Ru(0001) deposited on baryte-type BaSO4(001); ML-r2SCAN+rVV10 with HSE06 band edges; n-type barrier height: 3.98 eV
Co(0001) deposited on TiO2(110) (rutile type); ML-r2SCAN+rVV10 with HSE06 band edges; n-type barrier height: 0.46 eV
Rh(001) deposited on zinc blende-type BP(110); ML-r2SCAN+rVV10 with HSE06 band edges; n-type barrier height: 1.52 eV
CuPd(110) deposited on β-YF3-type YF3(010); ML-r2SCAN+rVV10 with HSE06 band edges; n-type barrier height: 4.15 eV
Pt(111) deposited on β-NaFeO2-type LiGaO2(010); ML-r2SCAN+rVV10 with HSE06 band edges; n-type barrier height: 2.18 eV
CuZn(110) deposited on rock salt-type LiF(110); ML-r2SCAN+rVV10 with HSE06 band edges; n-type barrier height: 5.93 eV
Mo(110) deposited on X1 oxyorthosilicate-type La2SiO5(−101); ML-r2SCAN+rVV10 with HSE06 band edges; n-type barrier height: 2.23 eV
Ag(001) on InTaO4(010) (wolframite structure); ML-r2SCAN+rVV10 with HSE06 band edges; n-type barrier height: 2.09 eV